Estimates, from a fitted model

For each compound: ML-estimated lattice thermal conductivity [W m⁻¹ K⁻¹]; ML-estimated volume per atom [Å³]; ML-estimated bulk modulus [GPa]; ML-estimated Young's modulus [GPa]
Zr2CS2 (P-3m1) = 13 17.90 65 110
SnMgAs2 = 9 27.1 54 60
InSnTe3 = 0.76 32.9 29.2 34
BiGeTe3 = 0.73 32.2 34.9 39
VCeP3 = 5.8 17.73 110 160
SnCdSb2 = 2.7 33.9 47.9 48
MnYbSeS (P4/nmm) = 2.7 22.5 55 71
Lu7Co2Te2 = 3.2 24.2 67 90
Pr0.91Fe3.5Os0.5Sb11.97 = 1.2 22.5 92 140
In2Mn5Ge6 = 2.7 16.53 81 130
NiSb3 = 3.7 23.1 88 100
SiP4Sn4 = 4.1 22.7 49.3 80
HoGa7.1Cu4.9 = 2.4 15.06 106 140
Ba0.828Sr0.092Fe4Sb12.04 = 1.9 23.0 89 130
SnHgCs2Te4 = 0.31 39.3 14.6 20
AgCsS (Pnma) = 0.63 32.5 15.8 19
ZrScAgTe4 (Imma) = 0.9 28.9 46.4 48
ZnAl1.25Ga0.75 = 4.3 16.81 72 80
Fe2Se3 = 3.3 18.20 34.4 47
Ni2TiBaSb2 = 2.8 21.8 66 90
SnSc5S4 = 10 18.91 90 140
HfGeRu2 = 8 14.76 238 300
GaNi2Ge = 2.2 12.34 151 100
PtTmAs = 3.3 19.62 135 140
GaCa3P3 = 2.5 23.2 56 80
Ag0.92InZn0.08Se2 = 0.42 26.9 46.0 39
Sr0.94Fe0.92Nb3.08Sb12.08 = 1.6 24.3 83 120
PbCaO3 = 4.1 13.69 130 140
Cu0.09Ag0.91InTe2 = 1.2 32.5 35.7 39
CuNiS2 = 6.1 16.15 90 74
RhYbP3 = 6.4 16.65 137 160
ScAg2Ge = 2.2 17.67 96 100